ML estimates for known or invented materials.

When the In₀.₀₆₂₅Ga₀.₉₃₇₅As/Si₀.₈₇₅Ge₀.₁₂₅ interface grown on GaAs(001) is calculated with ML-HSE06 + SOC (remark: this method failed a lab check), the hole barrier from the first layer into the second layer is 0.05 eV. We ran ML-r²SCAN on the interface between TiRu and GaSb(100) and found that its specific interface energy γ_i is 1.05 J m-2. We ran ML-r2SCAN with HSE06's shift on amorphous Ta₀.₅₇Y₀.₃₉Hf₀.₀₄O₂.₀₉ (remark: a learned potential made the glass; this method failed a lab check) and found that its predicted optical band gap (Tauc) is 4.90 eV. We ran ML-r²SCAN on Ge₂Rb₂S₅ (C2/c) and found that its predicted band gap E_g is 2.92 eV. When FePtSi₂Y(001) (I4̄m2) is calculated with ML-PBEsol, the surface formation energy is 1.89 J m-2. We ran ML-r²SCAN on the (110) surface of Zr2ThN2 (Pmmn) and found that its work function Φ is 3.00 eV. We ran ML-r²SCAN on Al₂Co₃Mg (I4̄) and found that its predicted band gap E_g is 0.00 eV. When Al(111) [Fm3̄m] on a ZnO(101̄0) [P6₃mc] substrate is calculated with ML-r2SCAN+rVV10 (remark: this method failed a lab check), the W_sep is 1.72 J m-2. We ran ML-r2SCAN+rVV10 on WP₂(010) [Cmc2₁] on a Ba₂ZrS₄(001) [I4/mmm] substrate (remark: this method failed a lab check) and found that its W_sep is 0.60 J m-2. We ran ML-r²SCAN on ordered Mg₀.₂Zn₀.₈O(103) (I4̄) and found that its ionisation energy is 5.88 eV. We ran an ML model of a dielectric-dependent hybrid + SOC on the KTa₀.₅Nb₀.₅O₃/PbHfO₃ interface grown on SrZr₀.₇₅Ti₀.₂₅O₃(001) (remark: this method failed a lab check) and found that its electron barrier from the first layer into the second layer is 0.79 eV. When the TiN(001)–YSi(111) (CrB type) interface is calculated with ML-r2SCAN+rVV10 (remark: this method failed a lab check), the W_sep is 1.41 J m-2.